According to ML-r²SCAN, gallium telluride (GaTe) (P6_3/mmc) has a resistivity–mean free path product along the worst axis of 113 ×10⁻¹⁶ Ω m².
According to ML-r2SCAN+rVV10, Pr2AgP3 (Fmmm) has a resistivity–mean free path product along the worst axis of 75 ×10⁻¹⁶ Ω m².
At the ML-r²SCAN level, Si3TiN4 (P3m1) shows a resistivity–mean free path product along the worst axis of 379 ×10⁻¹⁶ Ω m².
At the ML-r²SCAN level, La12Mg17In6Co6 (P-1) shows a resistivity–mean free path product along the worst axis of 55 ×10⁻¹⁶ Ω m².
According to ML-r²SCAN, Al6AgIn (P-6m2) has a resistivity–mean free path product along the worst axis of 9.3 ×10⁻¹⁶ Ω m².
At the ML-r²SCAN level, Rh9Sn2Sb (C222) shows a resistivity–mean free path product along the worst axis of 18.7 ×10⁻¹⁶ Ω m².
According to ML-r²SCAN, BeGe4Au3 (Pmmn) has a resistivity–mean free path product along the worst axis of 37.8 ×10⁻¹⁶ Ω m².
At the ML-r²SCAN level, Zr2ZnGa2 (C2/m) shows a resistivity–mean free path product along the worst axis of 27.5 ×10⁻¹⁶ Ω m².
At the ML-r²SCAN level, IrCr9 (P4/mmm) shows a resistivity–mean free path product along the worst axis of 31.9 ×10⁻¹⁶ Ω m².
At the ML-r²SCAN level, Fe5Ge2Sb (P-4m2) shows a resistivity–mean free path product along the worst axis of 17.6 ×10⁻¹⁶ Ω m².
At the ML-r²SCAN level, Rh5Ge4 (R3) shows a resistivity–mean free path product along the worst axis of 26.7 ×10⁻¹⁶ Ω m².
At the ML-r²SCAN level, La2PtSn (Amm2) shows a resistivity–mean free path product along the worst axis of 83 ×10⁻¹⁶ Ω m².